Estimates, from a fitted model

Al$_{0.9}$In$_{0.1}$N (room temperature) — ML-estimated high-frequency dielectric constant: 4.1
As discussed, the ML-estimated electronic dielectric constant of Mn$_{5}$PbS$_{5.82}$P$_{0.18}$O$_{24}$ is 3.0.
The ML-estimated optical dielectric constant of SrAu$_{2}$B$_{2}$O$_{7}$ at room temperature is 4.0.